According to ML-r2SCAN+rVV10, TlSe(211) (I4/mcm) grown on Ga2Se3(010) (Cc) (remark: this method failed a lab check) has a work of separation (WoS) of 0.55 J/m^2.

According to ML-r2SCAN+rVV10, Fm-3m YH2(111) on R-3m CuInO2(01-12) (remark: this method failed a lab check) has a work of separation (WoS) of 1.74 J/m^2.

According to ML-r2SCAN+rVV10, Hf(10-10) (P6_3/mmc) grown on HfZrO4(101) (P-1) [baddeleyite (-101)] (remark: this method failed a lab check) has a work of separation (WoS) of 2.54 J/m^2.

At the ML-r2SCAN+rVV10 level, Cu2O(111) (Pn-3m) grown on SnSe(010) (Cmcm) (remark: this method failed a lab check) shows a work of separation (WoS) of 0.95 J/m^2.